Tl₂Ti₃Sr₂As₆O₂₆ has an ML-estimated fundamental gap of 2.76 electron volts at room temperature.
ZrP₂Se₇'s room-temperature ML-estimated band gap is 1.86 electron-volts.
Table 1. Selected properties of Cu₂P₃Cl. ML-estimated band gap: 1.75 eV
Typical ML-estimated forbidden gap of Na0.5Rb1.5CaV4O12: 3.27 eV
The ML-estimated band gap of BaLa₂ZnS₄.₉₆O₀.₀₄ equals 2.87 electron volts.
Sb₀.₉₄Bi₀.₀₆SeI (No. 62) is known to have a room-temperature ML-estimated fundamental gap of 1.37 eV.
Ag2GeSe1.54S1.46 / ML-estimated band gap / 1.47 eV
We note that Zn₀.₉₅Ga₀.₀₂P₀.₀₅Se₀.₉₈ has an ML-estimated band gap of 2.54 electron volts.